Estimates for ideal, clean interfaces

According to ML-r²SCAN+rVV10, a C2/m Ga4GeO8(001)/Fm-3m SrS(100) stack has a W_sep of 0.9 J m-2.

According to ML-r²SCAN+rVV10, a Fm-3m Na2O(111)/Pmn2_1 Cu2CdSiSe4(010) stack has a W_sep of 0.4 J m-2.

At the ML-r²SCAN+rVV10 level, an I4/mcm Ir3Si(101)/P6_3mc CdBr2(0001) stack (remark: this method failed a lab check: work of separation) shows a W_sep of 0.4 J m-2.

At the ML-r²SCAN+rVV10 level, a R-3c Ti2O3(11-20)/P-3m1 Ti2O(01-11) stack shows a W_sep of 2.6 J m-2.

According to ML-r²SCAN+rVV10, Pnma Pt2Ge3(001) on P-3m1 PdTe2(0001) has a W_sep of 1.1 J m-2.

At the ML-r²SCAN+rVV10 level, a Fm-3m Rh(100)/P-6m2 NbN(10-11) stack shows a W_sep of 4.8 J m-2.

According to ML-r²SCAN+rVV10, SiO2(001) (α-cristobalite structure) covered by Os(0001) (remark: this method failed a lab check: a work of adhesion's change between two substrates) has a W_sep of 2 J m-2.

At the ML-r²SCAN+rVV10 level, a R-3m LiPb(10-11)/Pnma YF3(101) stack (remark: this method failed a lab check: work of separation) shows a W_sep of 0.8 J m-2.